# A fitted model's guesses for materials that may not exist (not first-principles results)

Calculations on amorphous lanthanum silicon yttrium oxynitride (La₀.₄₈Si₀.₄Y₀.₁₂O₁.₂₇₉N₀.₂₈₁) with ML-DFT-r2SCAN (remark: a learned potential made the glass) yield an estimated bandgap with tail states of 3.4 eV.
Calculations on a-Se₀.₈₆As₀.₁₄ with ML-DFT-HSE06 (remark: a learned potential made the glass) yield an estimated band gap excluding tail states of 2.2 eV.
Calculations on amorphous As84Sr16 oxynitride with 37% N with ML-DFT-r2SCAN (remark: a learned potential made the glass) yield an estimated bandgap with tail states of 2.5 eV.
Calculations on amorphous silicon lanthanum magnesium oxynitride (Si₀.₆₁La₀.₂₆Mg₀.₁₃O₀.₉₈₂N₀.₅₀₆) with ML-DFT-HSE06 (remark: a learned potential made the glass) yield an estimated bandgap with tail states of 4.3 eV.
Calculations on amorphous Si70Y25La5 oxide with ML-DFT-HSE06 (remark: a learned potential made the glass) yield an estimated bandgap with tail states of 5.9 eV.
With ML-DFT-HSE06, we obtain for a-Si₀.₄₉Y₀.₃₂Mg₀.₁₉O₁.₆₅ (remark: a learned potential made the glass) an estimated bandgap with tail states of 5.6 eV.
Calculations on amorphous magnesium silicon oxynitride (Mg₀.₇₁Si₀.₂₉O₁.₁₀₆N₀.₁₂₃) with ML-DFT-HSE06 (remark: a learned potential made the glass) yield an estimated bandgap with tail states of 4.2 eV.
With ML-r2SCAN+D3, we obtain for a-Te₀.₄₂As₀.₂₈Ga₀.₂Si₀.₁ (remark: a learned potential made the glass) an estimated band gap excluding tail states of 1.3 eV.
Calculations on amorphous silicon aluminum yttrium titanium oxynitride (Si₀.₄₄Al₀.₂₈Y₀.₂₄Ti₀.₀₄O₁.₀₅₉N₀.₄₅₄) with ML-DFT-HSE06 (remark: a learned potential made the glass) yield an estimated bandgap with tail states of 3.9 eV.
With ML-DFT-HSE06, we obtain for amorphous silicon aluminum strontium oxynitride (Si₀.₆₆Al₀.₂₉Sr₀.₀₅O₁.₀₁₈N₀.₅₂₅) (remark: a learned potential made the glass) an estimated bandgap with tail states of 4.6 eV.
With ML-DFT-HSE06, we obtain for amorphous silicon strontium oxynitride (Si₀.₆₅Sr₀.₃₅O₀.₉₃₁N₀.₄₇₉) (remark: a learned potential made the glass) an estimated bandgap with tail states of 4.1 eV.
Calculations on amorphous strontium silicon titanium oxynitride (Sr₀.₇₃Si₀.₂₃Ti₀.₀₄O₀.₈₁₇N₀.₃₀₂) with ML-DFT-HSE06 (remark: a learned potential made the glass) yield an estimated bandgap with tail states of 2.9 eV.
Calculations on a-Ge₀.₆₄Sc₀.₃₆O₁.₈₂ with ML-DFT-r2SCAN (remark: a learned potential made the glass) yield an estimated bandgap with tail states of 3.7 eV.
Calculations on amorphous Si44La38Al18 oxide with ML-DFT-r2SCAN (remark: a learned potential made the glass) yield an estimated bandgap with tail states of 4.5 eV.
With ML-DFT-HSE06, we obtain for a-Al₀.₄₆Ge₀.₄Y₀.₁₄O₁.₇ (remark: a learned potential made the glass) an estimated bandgap with tail states of 4.9 eV.
Calculations on amorphous Ta51La36Al13 oxide with ML-DFT-r2SCAN (remark: a learned potential made the glass) yield an estimated bandgap with tail states of 4.0 eV.
Calculations on a-Se₀.₇₂Ga₀.₁₁S₀.₁Ge₀.₀₇ with ML-DFT-HSE06 (remark: a learned potential made the glass) yield an estimated band gap excluding tail states of 2.0 eV.
Calculations on a-S₀.₆₄Se₀.₁₉As₀.₀₉Ge₀.₀₈ with ML-DFT-HSE06 (remark: a learned potential made the glass) yield an estimated band gap excluding tail states of 2.8 eV.
Calculations on amorphous Ge57Se30Te13 with ML-DFT-HSE06 (remark: a learned potential made the glass) yield an estimated band gap excluding tail states of 1.5 eV.
Calculations on a-S₀.₈₃Ge₀.₁₁Si₀.₀₆ with ML-DFT-HSE06 (remark: a learned potential made the glass) yield an estimated band gap excluding tail states of 3.3 eV.
With ML-r2SCAN+D3, we obtain for a-Se₀.₄₅S₀.₃₃Ga₀.₁₃Ge₀.₀₉ (remark: a learned potential made the glass) an estimated band gap excluding tail states of 1.6 eV.
Calculations on a-Si₀.₇₈Ti₀.₁₆Sc₀.₀₆O₁.₉₇ with ML-DFT-r2SCAN (remark: a learned potential made the glass) yield an estimated bandgap with tail states of 3.6 eV.
Calculations on amorphous Ge26Sb9Te65 with ML-DFT-HSE06 (remark: a learned potential made the glass) yield an estimated band gap excluding tail states of 1.2 eV.
Calculations on a-Te-Ge (25 at.% Ge, balance Te) with ML-r2SCAN+D3 (remark: a learned potential made the glass) yield an estimated band gap excluding tail states of 0.9 eV.
Calculations on amorphous silicon tantalum scandium oxynitride (Si₀.₆₇Ta₀.₁₆Sc₀.₁₇O₁.₇₃₇N₀.₁₇₂) with ML-DFT-HSE06 (remark: a learned potential made the glass) yield an estimated bandgap with tail states of 4.5 eV.
With ML-DFT-r2SCAN, we obtain for amorphous As74La26 oxide (remark: a learned potential made the glass) an estimated bandgap with tail states of 3.5 eV.
With ML-DFT-HSE06, we obtain for a-Se₀.₆₅As₀.₁₅Te₀.₁₃Sb₀.₀₇ (remark: a learned potential made the glass) an estimated band gap excluding tail states of 1.7 eV.
With ML-DFT-r2SCAN, we obtain for amorphous silicon titanium aluminum oxynitride (Si₀.₆₉Ti₀.₂Al₀.₁₁O₁.₄₈₈N₀.₃₀₅) (remark: a learned potential made the glass) an estimated bandgap with tail states of 2.3 eV.
With ML-r2SCAN+D3, we obtain for a-Se-Ge-Si (30 at.% Ge and 10 at.% Si, balance Se) (remark: a learned potential made the glass) an estimated band gap excluding tail states of 1.8 eV.
Calculations on a-Si₀.₈Al₀.₁₃Mg₀.₀₇O₁.₈₆ with ML-DFT-HSE06 (remark: a learned potential made the glass) yield an estimated bandgap with tail states of 6.0 eV.
Calculations on amorphous Si55Ti45 oxynitride with 36% N with ML-DFT-r2SCAN (remark: a learned potential made the glass) yield an estimated bandgap with tail states of 1.9 eV.
With ML-r2SCAN+D3, we obtain for a-Ga₀.₅₂Si₀.₂₆Se₀.₁₅Sb₀.₀₇ (remark: a learned potential made the glass) an estimated band gap excluding tail states of 1.6 eV.